MgCu5Al2 (space group No. 123); ML-DFT-r2SCAN; lowest plasma frequency: 7.82 eV
La2CuZn5 (space group No. 63); ML-DFT-r2SCAN; interband ε2 (1.5 eV): 25.6
LaMgPd2Si2 (space group P-3m1); ML-DFT-r2SCAN; mean interband ε2 from 800 to 2500 nm: 22.1
LaMgAuSi2 (space group No. 119); ML-DFT-r2SCAN; absorption of a small sphere in water (700 to 1350 nm): 5.77 μm²/μm³